A fitted model's guesses for real and hypothetical materials (not simulated directly).

1. rhombohedral Li6NiF8 (R-3): ML-r2SCAN+U shifted to the HSE06 gap refractive index along the c axis at 589 nm 1.43
2. antiferroelectric potassium cyanide: ML-r2SCAN shifted to the HSE06 gap refractive index along the c axis at 589 nm 1.55
3. C15H12N6OPbS2 (P-1): ML-r2SCAN+rVV10 shifted to the HSE06 gap refractive index along the c axis at 589 nm 1.96
4. K2Zn3H8 (R3m): ML-r2SCAN shifted to the HSE06 gap refractive index along the c axis at 589 nm 1.80
5. monoclinic K2ZnHfSeS3 (Cm): ML-r2SCAN shifted to the HSE06 gap refractive index along the c axis at 589 nm 2.46
6. Mg2B5O9Cl (Pnn2): ML-r2SCAN shifted to the HSE06 gap refractive index along the c axis at 589 nm 1.62
7. SrLaCuGaO5 (Cm): ML-r2SCAN shifted to the HSE06 gap refractive index along the c axis at 589 nm 2.09
8. orthorhombic Ag2SiO2Se (Cmc2_1): ML-r2SCAN+rVV10 shifted to the HSE06 gap refractive index along the c axis at 589 nm 2.39
9. monoclinic BiHg2I2 (P2_1/c): ML-r2SCAN+rVV10 shifted to the HSE06 gap refractive index along the c axis at 589 nm 3.72
10. orthorhombic RaPuZrF10 (Pmm2): ML-r2SCAN shifted to the HSE06 gap refractive index along the c axis at 589 nm 1.57
11. rhombohedral LuYMgSnO6 (R3): ML-r2SCAN shifted to the HSE06 gap refractive index along the c axis at 589 nm 1.92
12. Ca2MgF6 (P42/mnm): ML-r2SCAN shifted to the HSE06 gap refractive index along the c axis at 589 nm 1.41